ZrMnP [Pnma, No. 62], (2 1 0) slab
functional: ML-r2SCAN meta-GGA
work function φ: 3.9 eV

MoB/6H-SiC (0001)
functional: ML-r2SCAN meta-GGA
specific interfacial energy: 2.4 J/m²

TiN/Ge (111)
functional: ML-r2SCAN meta-GGA
specific interfacial energy: 1.8 J/m²

LiBe2GaTe4 [I-42m]
functional: ML-r²SCAN+rVV10
average lattice thermal conductivity κL at room temperature without isotope scattering (Boltzmann transport equation, r2SCAN): 16 W/m·K

KNbB2O6 [Pmn21], (010) surface, from the bulk band edges
functional: ML-HSE06 hybrid DFT
ionization energy: 7.5 eV

Na2MgZrO4 [Pbcm, No. 57], (1 0 0) slab
functional: ML-r²SCAN+U
ionization energy: 4.8 eV

B1 MgO, Cu_Mg center
functional: ML-HSE06 hybrid DFT
remark: further charges may be stable
(1+/0) CTL above the VBM: 1.3 eV

Li3Zn2AsO6 [C2/m, No. 12], v_Li center, growth conditions most conducive to defect formation
functional: ML-r²SCAN with HSE06 band edges
remark: further charges may be stable
formation energy with the Fermi level at midgap: 0.1 eV

Si17C6N12 [P-1, No. 2]
functional: ML-r2SCAN meta-GGA
formation enthalpy: -0.9 eV atom⁻¹

a-AlTaOx (Al:Ta = 58:42)
functional: ML-r2SCAN meta-GGA
remark: a learned potential made the glass
static relative permittivity: 12

La2NiGe10 [I4/mmm]
functional: ML-r2SCAN meta-GGA
bulk resistivity at room temperature: 46 μΩ-cm

Sb [R-3m, No. 166], dilute Ti solute
functional: ML-r²SCAN+rVV10
solution enthalpy referenced to the pure solute element: 0.7 eV